| formula | space group | case | functional | remark | result |
|---|---|---|---|---|---|
| Au (001)/monazite-structured LaPO4 (010) stack | - | - | ML-r²SCAN+rVV10 with HSE06 band edges | - | n-type SBH 4.28 eV |
| B12CoFe2 (11-20) | P3m1, trigonal | - | ML-r2SCAN meta-GGA | - | vacuum work function 4.98 eV |
| C12H30IKN6O6 | R-3, rhombohedral | - | ML-HSE06 hybrid DFT | - | ε∞ 2.53 |
| Br3PSc2 | I-42d, tetragonal | - | ML-HSE06 hybrid DFT | - | estimated electronic band gap 1.94 eV |
| C4Ta3Zr | Pm-3m, cubic | Ta_Zr–Zr_Ta double antisite, charge: 0 | ML-r2SCAN meta-GGA | - | ΔE for site exchange of a nearby atom pair -0.25 eV |
| Si0.68Hf0.32O2 glass | - | - | ML-r²SCAN+rVV10 | a learned potential made the glass | E_form -3.16 eV/atom |
| Ni0.09As0.2Te0.43Se0.28 glass | - | - | an ML model of a learned potential | - | ρ_mass 5.00 g cm⁻³ |
| O3SrTa | Pm-3m, cubic | - | ML-r2SCAN meta-GGA | - | shear elastic modulus 89 GPa |
| Sr0.5Ca0.5TiO3/La0.5Y0.5ScO3 heterostructure (substrate: LaAl0.75In0.25O3(001)) | - | - | an ML model of a dielectric-dependent hybrid + spin-orbit coupling | this method failed a lab check | band offset CBM(La0.5Y0.5ScO3) − CBM(Sr0.5Ca0.5TiO3) 2.62 eV |
| Sn2Si | P-3m1 | - | ML-r2SCAN meta-GGA | - | compression modulus 54 GPa |
| ordered Sr0.5Ca0.5O | C2/m, monoclinic | at T = 300 K | ML-r2SCAN meta-GGA | - | isotope-pure lattice thermal conductivity (LTC) 7.2 W m⁻¹ K⁻¹ |
| a-La0.5B0.5O0.6N0.6 in contact with GaN | - | - | ML-r²SCAN with hybrid band edges | a learned potential made the glass; this method failed a lab check | conduction-edge offset (La0.5B0.5O0.6N0.6 relative to GaN) 1.52 eV |